Estimates, from a fitted model

For each compound: ML-estimated melting point [kelvin]; ML-estimated thermal conductivity κ [W/(m K)]
La3GaHgS7 = 1500 0.80
Y5In6Pt3 = 1600 10.8
HfPt2 = 2400 16.0
Ag2Si(AsSe3)2 [P-3] = 740 0.400
Cs2Ce4Sn2S10Se = 1500 0.83
cubic Ce5Te2Ru3 [I213, cubic] = 1500 1.08
SrSi2O5 = 1600 2.76
rhombohedral B6TiBr12 [R-3, rhombohedral] = 490 1.64
Ca2As2S5 = 1000 1.34
Y3Ni3Sn7Pt2 = 1400 18.3
Ru0.0067Rh0.6633O2 = 890 8.0
Sr2Ta3GaO11 = 1800 1.50
KEuBr3 = 930 0.84
Mn2S = 1400 3.54
cobalt pernitride = 1300 40.2
K2N29 = 240 1.74
BaAs2Si = 1500 2.74
Ca2GaGeN = 1400 2.65
Sn7Nb3 = 1400 5.3
Cd6GaP5 = 1200 2.62
TcAgS4 = 1000 1.76
BK [Im-3m] = 1000 20.1
CuMg2GaTe4 = 1200 2.97
Na2H5F7 = 350 2.73
hydrogen selenide = 300 4.19
cesium selenide = 920 0.78
TeO = 920 4.32
TbZn4 = 1200 25.4
ErSc [Im-3m] = 1600 12.3
Cs2LaBr5 = 990 0.52
Sr2GaSiN = 1300 2.17
Gd2.98Nd0.02Ga5O12 = 2000 6.1